ML estimates for known or invented materials:

- amorphous Ta₀.₈Hf₀.₂O₁.₆ on 1L-WS₂: ML-r2SCAN with hybrid band edges (remark: a learned potential made the glass; this method failed a lab check) electron tunneling barrier 1.03 eV
- amorphous Zr63Al29Ta8 oxide: ML-r2SCAN+rVV10 (remark: a learned potential made the glass) energy of formation from the elements -3.50 eV per atom
- a-Ge₃₁S₂₉Se₄₀: ML-r2SCAN+rVV10 (remark: a learned potential made the glass) density ρ 3.50 g/cm^3
- a-Si₀.₈₅Ca₀.₁B₀.₀₅O₁.₈₇₅: ML-DFT (r2SCAN) (remark: a learned potential made the glass) static dielectric constant 4.68
- amorphous hafnium oxide with a NiW overlayer: ML-DFT (r2SCAN) (remark: a learned potential made the glass; this method failed a lab check) effective work function 4.11 eV
- CaZrRu (P4/nmm): ML-DFT (r2SCAN) bare plasma frequency ωpl 2.74 eV
- YGaMoO₆ (P2₁2₁2₁, no. 19), Oᵢ center: ML-hybrid DFT (HSE06) (remark: further charges may be stable) (0/+1) donor level above the valence band 1.65 eV
- Mg3CdTe4 (P-43m), Li on Cd's site, in the growth that favours it most: ML-r2SCAN+rVV10 with HSE06 band edges (remark: further charges may be stable) formation energy (EF = Eg/2) 0.23 eV
- In0.5625Ga0.4375As/GaSb on GaAs(001): ML-HSE06+SOC (remark: this method failed a lab check) conduction band offset of GaSb with respect to In₀.₅₆₂₅Ga₀.₄₃₇₅As 0.58 eV
- Ti-terminated Ti₂AlN(0001) covered by copper(001): ML-r2SCAN+rVV10 (remark: this method failed a lab check) work of separation 4.44 J/m2
- iron germanide in contact with silicon(110): ML-DFT (r2SCAN) interface energy per unit area 1.30 J/m2
- AuInS₂ (P6₃/mmc, no. 194), v_Au center, in the growth that favours it most: ML-r2SCAN with HSE06 band edges (remark: further charges may be stable) formation energy (EF = Eg/2) 0.72 eV